Rough figures, taken from calculations and perturbed at random

compound & space group & system & method & remark & result \\
\hline
4H-SiC & - & Al on Si's site next to B on Si's site & approximate HSE06 & - & binding energy in the neutral charge state 1.06 eV \\
wurtzite AlN & - & +1 state of Ru on interstitial sites, unpaired electrons: 1 & approximate HSE06 & r2SCAN's barrier changed by +0.38 eV from the smaller supercell to the larger, so it may not be converged in the cell's size; The lowest form's or the saddle's largest moves, in the smaller cell and then in HSE06, add up to over 0.8 Å, so HSE06's value is less sure & rate-limiting migration barrier (within the (0 0 1) plane) 2.07 eV \\
monoclinic Ga2O3 & - & complex of a single Zn atom replacing Ga and a single Ga vacancy at nearest-neighbour separation & approximate HSE06 & Zn_Ga–v_Ga(-3) may not be converged; Zn_Ga–v_Ga(-4) may not be converged; Zn_Ga–v_Ga can rearrange into a lower defect & thermodynamic charge transition level (-3/-4) from the valence band 2.59 eV \\
monoclinic HfO2 & - & Ca replacing a Hf atom beside Ba in place of one Hf atom & approximate HSE06 & the host may rearrange around Ba_Hf–Ca_Hf(0); the host may rearrange around Ba_Hf(0); the host may rearrange around Ca_Hf(0) & fixed-charge binding energy for Ba_Hf(0) + Ca_Hf(0) → Ba_Hf–Ca_Hf(0) 1.46 eV \\
cubic GaP & - & H interstitial adjacent to the H interstitial & approximate HSE06 & - & binding energy of the 0 complex 2.89 eV \\
wurtzite GaN & - & Si on Ga's site next to a vacancy of N & approximate HSE06 & Si_Ga–v_N(+4) may not be converged & transition level above valence band (+4/+2) 0.05 eV \\
h-BN & P63/mmc & B monovacancy next to the C-on-N substitution & approximate HSE06 & C_N–v_B can rearrange into a lower defect; v_B can rearrange into a lower defect & pair binding energy at total charge -2 0.59 eV \\
germanium & - & B at a Ge site next to N replacing a Ge atom & approximate HSE06 & - & charge transition level (-1/-3) below the conduction band minimum 0.02 eV \\